Neither calculated nor measured, every value below is a machine-learned model's estimate of what the named method would find. Some random noise has been added.

If ML-estimated HSE06 is used for interstitial vanadium adjacent to a substitutional H impurity in diamond-cubic Ge (Fd-3m), the resulting complex binding energy for neutral pair from neutral constituents (positive means attraction) is about 2.4 eV.
For Sr on Si's site next to interstitial Ni in diamond cubic Si (Fd-3m), we find the ML-estimated HSE06 Eb (neutral pair from neutral constituents, positive if bound) to be 2.2 eV.
Result for the complex formed by a substitutional Y impurity at the Si site and F at an interstitial site (Y_Si–F_i) in zinc-blende SiGe (an ordered alloy), ML-estimated HSE06 level, binding energy (positive if they attract) (between neutral defects): 1.8 eV.
With the ML-estimated HSE06 functional, the cumulative binding energy for the dopant-decorated vacancy SeBV in diamond-cubic germanium (Fd-3m, cubic) (remark: all defects neutral) works out to about 2.4 eV.
Going by ML-estimated HSE06, the sequential binding energy (energy with which the preformed neutral cluster holds one further neutral interstitial) for an extra W atom between lattice sites bound to a complex of one vacancy and three Bi on adjoining lattice sites in diamond cubic Si (Fd-3m) should be about 1.0 eV.
Evaluating the interstitial binding energy (relative to the existing neutral cluster and a distant neutral interstitial, positive if bound) for a vacancy whose nearest neighbours include two P in Si-I with interstitial Cr attached with ML-estimated HSE06 gives about 2.6 eV.
Based on ML-estimated HSE06, the binding energy (positive if they attract) (between neutral defects) for the As–N complex (As_Si–N_i) in zinc blende Si0.5Ge0.5 (F-43m, modeled as an ordered alloy) is estimated at about 0.8 eV.
The short answer is that the ML-estimated HSE06 pairing energy for neutral defects (positive means attraction) for a vacancy of Ge next to Nb on Si's site in zinc-blende SiGe (F-43m, an ordered alloy) is 2.6 eV.
We consider a nearest-neighbor Li(Ge)–O(Ge) pair in zinc-blende SiGe (F-43m, an ordered alloy), for which the ML-estimated HSE06 Eb (neutral pair from neutral constituents, > 0 is attractive) is about 2.7 eV.
With the ML-estimated HSE06 functional, the binding energy (positive if they attract) (between neutral defects) for a substitutional Ga impurity at the Ge site adjacent to a substitutional Au impurity at the Si site in zinc blende SiGe (an ordered alloy) works out to about 0.95 eV.
Modelling a defect pair of hydrogen in an interstitial position and substitutional aluminum in diamond-cubic germanium (Fd-3m) with ML-estimated HSE06, one finds that the association energy (positive means attraction) for neutral defects is 1.3 eV.
The predicted complex binding energy (neutral pair from neutral constituents, energy released on pairing) for the zinc-oxygen pair (Zn_{Ge}–O_{Ge}) in diamond-cubic Ge, using ML-estimated HSE06, is about 1.69 eV.
When an extra Cu atom between lattice sites attached to a vacancy decorated with two Te on adjacent substitutional sites in elemental silicon-I is treated with ML-estimated HSE06, the sequential binding energy (energy with which the preformed neutral cluster holds one further neutral interstitial) is 2.6 eV.
Entry for a Bi–Bi defect pair (BiSi–BiSi) in zinc-blende Si0.5Ge0.5 (#216, ordered alloy structure): ML-estimated HSE06 binding energy (positive if they attract) (between neutral defects) = about 0.3 eV.
